# ML estimates for real and hypothetical materials (not simulated directly)

Within ML-HSE06, Cr<sub>4</sub>Ge<sub>3</sub>Se<sub>12</sub> (space group No. 220) is found to have an estimated band gap of 1.33 eV. Within ML-HSE06, CdCs<sub>2</sub>H<sub>5</sub>Rb (space group No. 76) is found to have an estimated band gap of 3.78 eV. Co<sub>4</sub>CrHf<sub>3</sub>Re<sub>4</sub> (space group No. 119) was studied in ML-HSE06, where its estimated band gap equals 0.00 eV. F<sub>4</sub>H<sub>2</sub>SZn<sub>4</sub> (space group No. 186) was studied in ML-HSE06, where its estimated band gap equals 4.54 eV. Within ML-HSE06, As<sub>4</sub>Ho<sub>6</sub>SSe (space group No. 71) (remark: 4f levels left out) is found to have an estimated band gap of 0.00 eV. Within ML-HSE06, Bi2Se4Cl7 (space group P-1) is found to have an estimated band gap of 1.81 eV. Within ML-HSE06, Li<sub>4</sub>Lu<sub>4</sub>O<sub>7</sub>S (space group No. 141) is found to have an estimated band gap of 4.65 eV. Within ML-HSE06, As<sub>3</sub>Cd<sub>2</sub>SbSi<sub>2</sub> (space group No. 5) is found to have an estimated band gap of 1.11 eV. Sr3Ca2Mo3W2O20 (space group P2/m) was studied in ML-HSE06, where its estimated band gap equals 4.69 eV. Within ML-HSE06 with spin-orbit coupling, Al16C8TeS7 (space group I-4) is found to have an estimated band gap of 2.04 eV. Within ML-HSE06+D3, C<sub>34</sub>H<sub>18</sub>O<sub>2</sub> (space group No. 5) is found to have an estimated band gap of 2.43 eV. Ag<sub>3</sub>Cl<sub>16</sub>LiPu<sub>2</sub>Sr<sub>2</sub> (space group No. 7) was studied in ML-HSE06, where its estimated band gap equals 1.50 eV. Within ML-HSE06, Cd<sub>2</sub>O<sub>3</sub> (space group No. 14) is found to have an estimated band gap of 1.91 eV. Within ML-HSE06, CsTlF4 (space group Pbcm) is found to have an estimated band gap of 4.57 eV. CeK<sub>3</sub>O<sub>9</sub>U<sub>2</sub> (space group No. 156) was studied in ML-HSE06, where its estimated band gap equals 2.90 eV. CdPSe (space group Pnna) was studied in ML-HSE06+D3, where its estimated band gap equals 1.94 eV. Within ML-HSE06, Cl<sub>3</sub>FPdRb<sub>2</sub> (space group No. 58) is found to have an estimated band gap of 3.28 eV. Within ML-HSE06, Al2Pt2O7 (space group C2/m) is found to have an estimated band gap of 3.29 eV. CaIrO<sub>5</sub>Si (space group No. 15) was studied in ML-HSE06, where its estimated band gap equals 0.96 eV. C<sub>3</sub>H<sub>5</sub>Br<sub>7</sub>O<sub>5</sub> (space group No. 4) was studied in ML-HSE06, where its estimated band gap equals 3.65 eV. Within ML-HSE06, BiCl<sub>3</sub>O<sub>3</sub>Sr<sub>3</sub> (space group No. 62) is found to have an estimated band gap of 5.31 eV. Within ML-HSE06, monoclinic Ta15ReS31 (space group Cm) is found to have an estimated band gap of 0.00 eV. Rb3OI (space group Pnma) was studied in ML-HSE06, where its estimated band gap equals 2.14 eV. MnSiO3 (space group C2/c) was studied in ML-GW (G0W0 from r²SCAN), where its estimated band gap equals 4.97 eV. Bi<sub>3</sub>O<sub>8</sub>Ta (space group No. 198) was studied in ML-HSE06, where its estimated band gap equals 3.00 eV. Within ML-HSE06, Ba<sub>10</sub>MnO<sub>20</sub>Ru<sub>4</sub> (space group No. 139) is found to have an estimated band gap of 0.05 eV. Within ML-DD-RSH-CAM with spin-orbit coupling, C<sub>2</sub>Cu<sub>3</sub>NNb<sub>3</sub>O<sub>15</sub> (space group No. 12) is found to have an estimated band gap of 4.12 eV. AgF<sub>5</sub>In (space group No. 15) was studied in ML-HSE06, where its estimated band gap equals 3.03 eV. ScPd2 (space group Pnma) was studied in ML-HSE06, where its estimated band gap equals 0.00 eV. NaO<sub>6</sub>SbSe (space group No. 74) was studied in ML-GW (G0W0 from r²SCAN), where its estimated band gap equals 3.34 eV. Within ML-HSE06, Ra2ZrSe4 (space group I4/mmm) is found to have an estimated band gap of 0.96 eV. HfO<sub>6</sub>Pb<sub>2</sub>Pt (space group No. 107) was studied in ML-DD-r²SCANH with spin-orbit coupling, where its estimated band gap equals 2.22 eV.